Estimates, from a fitted model

# ML-estimated formation enthalpy [eV/atom]; ML-estimated bulk modulus [GPa]
GdMnAl2AsO8: -2.84 108
CsC2Cl2O [Cmcm, orthorhombic]: -1.01 8.5
CuI2: -0.23 17.6
YIO [P4/nmm, tetragonal]: -3.02 37.3
CeGa: -0.65 57
YOs: -0.22 138
ScBAl3: -0.42 104
IrSe3: -0.40 100
BiSeCl: -0.67 30.0
KCu3In2: -0.07 53
Sr3MgI2Cl6: -2.46 29.2
NdMnGe2: -0.66 84
Cu0.75Ti0.25CoO2.06: -1.46 163
ScBe12: -0.20 114
CsSi2Ag16AsSe14: -0.27 36.6
Ta2S3O14: -2.03 48.9
AlBaH5: -0.39 35.4
ZrCdO3: -2.81 159
Rb2NaNdBr6: -2.11 15.4
Rb4ZnI6: -1.49 10.5
Yb2S3O12: -2.30 41.1
AlVInBrO5: -2.36 61
Si3NiSeO10: -2.18 60
Fe2PHO5: -1.91 85